Estimated by a model fitted to DFT

MoC (10$\bar{1}$0) [P$\bar{6}$m2] on Cu$_3$NbSe$_4$ (100) [P$\bar{4}$3m] / ML-r2SCAN+rVV10 (remark: this method failed a lab check: work of separation) / ideal work of separation 1.1 J m-2
Fm-3m Cu(110) on C2/c Cu6Sn5(001) / ML-r2SCAN+rVV10 / ideal work of separation 2.71 J m-2
PrCd (111) [Pm$\bar{3}$m] on RbBr (110) [Fm$\bar{3}$m] / ML-r2SCAN+rVV10 (remark: this method failed a lab check: work of separation) / ideal work of separation 0.5 J m-2
Ir (111)/TaN-terminated Ta$_2$N (10$\bar{1}$1) (ε-Fe2N type) stack / ML-r2SCAN+rVV10 (remark: this method has passed no lab check, and failed one on pairs that react) / ideal work of separation 3.93 J m-2
Hf$_2$Si (101) [I4/mcm] on SrAs (10$\bar{1}$0) [P$\bar{6}$2m] / ML-r2SCAN+rVV10 (remark: this method failed a lab check: work of separation) / ideal work of separation 2.05 J m-2
Li (110) [Im$\bar{3}$m] on GaN (10$\bar{1}$0) [P6$_3$mc] / ML-r2SCAN+rVV10 (remark: this method failed a lab check: work of separation) / ideal work of separation 1.82 J m-2
Os (0001)/SrO (001) (rock salt type) stack / ML-r2SCAN+rVV10 (remark: this method failed a lab check: a work of adhesion's change between two substrates) / ideal work of separation 1.02 J m-2
Pm-3m RuAl(110) on Fm-3m LiBr(100) / ML-r2SCAN+rVV10 (remark: this method failed a lab check: work of separation) / ideal work of separation 0.51 J m-2